Estimated by a model fitted to DFT

[ML-estimated DFT-HSE06] β-gallium(III) oxide, C interstitial complexed with Ti at the Ga position (remark: shallow levels aren't counted): double donor level (+/2+) above Ev = 2.61 eV
[ML-DFT-HSE06] alpha-quartz silicon dioxide, Hf at the Si position complexed with As at the Si position: association energy (positive if bound) for EF at the VBM = 0.26 eV
[ML-predicted DFT-HSE06] rutile SnO2 (P42/mnm), Be on Sn's site next to Ga on Sn's site: association energy (positive if bound) for neutral defects = 1.08 eV
[ML-predicted DFT-HSE06] h-BN (P63/mmc), As on B's site next to K on B's site: association energy (positive if bound) for neutral defects = 3.73 eV
[surrogate DFT-HSE06] ordered Hf0.5Zr0.5O2 (Pc), K interstitial complexed with the H interstitial, an ordered alloy: association energy (positive if bound) for (H(i)-K(i))^{-} from H(i)^{-} + K(i)^{0} = 0.38 eV
[ML-DFT-HSE06] wurtzite AlN (P63mc), Cl on N's site next to interstitial Cr: association energy (positive if bound) for (Cl(N)-Cr(i))^{4+} from Cl(N)^{2+} + Cr(i)^{2+} = -1.88 eV
[ML-DFT-r2SCAN] ZnS (F-43m), La migration by the vacancy mechanism, zinc-blende, on Zn's site, paired with a vacancy of Zn, charge -1: migration barrier = 1.8 eV
[surrogate DFT-HSE06] α-Al2O3 (R-3c), Li on Al's site next to interstitial O: association energy (positive if bound) for (Li(Al)-O(i))^{-} from Li(Al)^{-} + O(i)^{0} = 1.61 eV
[surrogate DFT-HSE06] 3C-silicon carbide, Cl at the C position complexed with Ag at the C position: association energy (positive if bound) for (Ag(C)-Cl(C))^{3+} from Ag(C)^{0} + Cl(C)^{3+} = 0.67 eV
[ML-predicted DFT-HSE06] bixbyite indium(III) oxide (Ia-3), C interstitial complexed with P at the In position (remark: shallow levels aren't counted): donor level (0/+) above Ev = 2.37 eV
[ML-estimated DFT-HSE06] germanium (Ge), Cl interstitial complexed with substitutional Te (remark: shallow levels aren't counted): double donor level (+/2+) above Ev = 0.1 eV
[estimated DFT-r2SCAN] zinc(II) selenide (ZnSe), Mo interstitial migration, q = +3: migration barrier = 1.28 eV
[ML-estimated DFT-HSE06] IGZO (InGaZnO4) (P2/m), Re at the Ga position complexed with Na at the Zn position, an ordered alloy (remark: shallow levels aren't counted): double donor level (+/2+) below Ec = 0.86 eV
[ML-DFT-HSE06] ceria (CeO2) (Fm-3m), Zn on Ce's site next to interstitial Co (remark: shallow levels aren't counted): double donor level (+/2+) above Ev = 0.94 eV
[ML-DFT-HSE06] hexagonal lanthana, O interstitial complexed with Cl at the O position (remark: shallow levels aren't counted): double acceptor level (2−/−) above Ev = 5.15 eV
[ML-DFT-HSE06] polar orthorhombic hafnia (Pca2_1), H interstitial complexed with the F interstitial: association energy (positive if bound) for Fermi level at the host's own trapped hole's level = -0.17 eV